Estimated by a model fitted to DFT

formula  system  functional  migration barrier [eV]
titanium nitride (TiN)  vacancy-mediated Ru diffusion on the N sublattice  ML-estimated r2SCAN meta-GGA  3.76
4H-silicon carbide  Sn_i migration, q=+1  ML-estimated r2SCAN meta-GGA  3.14
orthorhombic disilicon dinitride oxide  W_i migration, q=0  ML-predicted HSE06 hybrid DFT  1.01
monoclinic hafnium oxide  Co_i migration, q=+3  ML-predicted r2SCAN meta-GGA  3.69